Estimated by a model fitted to DFT

[estimated HSE06] In0.5Ga0.5As, with In and Ga in alternate (001) planes (the real alloy is mostly random), K interstitial in the first coordination shell of Lu on the Ga sublattice: defect-pair binding energy for Lu_Ga(0) + K_i(+1) → Lu_Ga–K_i(+1) = 0.09 eV